Machine-learning estimates, not calculations

ML-HSE06 predicts that a complex of molybdenum on the beryllium site and an oxygen vacancy in bromellite (BeO) (remark: shallow levels aren't counted) has a location of ε(+2/+1) above the valence band edge of 3.75 eV.
ML-predicted HSE06 gives an interstitial Li atom and substitutional I on the As site on neighbouring sites in zinc-blende GaAs (remark: shallow levels aren't counted) a ε(+3/+1) referenced to the valence band edge of 0.9 eV.